Neither calculated nor measured, every value below is a machine-learned model's estimate of what the named method would find. Some random noise has been added.

The estimated r2SCAN+rVV10 functional places the relaxed work of adhesion for a layer of TiN(001) on a substrate of Ti-terminated Ti₃SiC₂(0001) (312 MAX type) with 9.2e14 P atoms per square centimetre sandwiched between them (remark: this method has passed no lab check, and failed one on pairs that react) at 1.3 J/m2.
In the case of the interface between Mo(110) and Pd-terminated PdCoO₂(0001) (delafossite type) containing B at a dose of 7.3e14 cm^-2 (remark: this method has passed no lab check, and failed one on pairs that react), the film-substrate work of separation (including relaxation, with the impurity remaining on the surface where it is more stable) from estimated r2SCAN+rVV10 is about 5.34 J/m2.
Estimated r2SCAN+rVV10 impurity-modified work of separation for Zn(0001) bonded to MoSi₂(110) (molybdenum disilicide type) with 3/4 ML of Ti in between (remark: this method has passed no lab check, and failed one on pairs that react): 3.2 J/m2.
Entry for the Re(0001)/MgWO₄(1̄11) (wolframite type) interface with H at a dose of 9.7e14 cm^-2 (remark: this method failed a lab check: a work of adhesion's change between two substrates): estimated r2SCAN+rVV10 relaxed work of adhesion = 0.5 J/m2.
According to estimated r²SCAN, the work of separation after relaxation for an overlayer of Ti(0001) on Ti-terminated Ti₅Si₃(101̄1) (Mn5Si3 type) with 0.18 ML of C at the buried interface (remark: not checked against measurements) equals about 3.97 J/m2.
